Ga on Ge's site in Ge3Sb4 in P-43m was studied in ML-r2SCAN with HSE06 band edges (remark: further charges may be stable), where its ε(0/-) − E_v equals 0.00 eV.